Approximate values from a learned model for possibly hypothetical materials (not first-principles results).

When CaSr2 (P42/mnm, No. 136) is calculated with ML-DFT-r2SCAN, the rigidity modulus is 7.0 GPa.

We ran ML-DFT-r2SCAN on Pd6Sb2Sn (P-62m, No. 189) and found that its rigidity modulus is 31.6 GPa.

When Rb2Na2MgZrSe4 (R3m) is calculated with ML-DFT-PBEsol, the rigidity modulus is 11.2 GPa.

We ran ML-r2SCAN+rVV10 on C5H8SbO8AsSr2 (P-1, No. 2) and found that its rigidity modulus is 16.3 GPa.

When Bi4CdSe7 (P-3m1, No. 164) is calculated with ML-r2SCAN+rVV10, the rigidity modulus is 20.4 GPa.

We ran ML-r2SCAN+rVV10 on CuC2N4H3 (P21/c, No. 14) and found that its rigidity modulus is 11.1 GPa.

We ran ML-DFT-r2SCAN on O36SeSr35 (Pnma, No. 62) and found that its rigidity modulus is 53 GPa.

When In3Pd4Ti (I4/mmm, No. 139) is calculated with ML-DFT-r2SCAN, the rigidity modulus is 40.6 GPa.

When Pb4SSeTe4 (P-62m, No. 189) is calculated with ML-DFT (LDA), the rigidity modulus is 16.0 GPa.

When Al3CsLi2O24Si9 (P-1, No. 2) is calculated with ML-r2SCAN+U, the rigidity modulus is 30.8 GPa.

When As3CoDy2SSe9 (Pc, No. 7) is calculated with ML-r2SCAN+rVV10, the rigidity modulus is 23.3 GPa.

When Au2CoY3Zn3 (P-62m, No. 189) is calculated with ML-DFT-r2SCAN, the rigidity modulus is 28.7 GPa.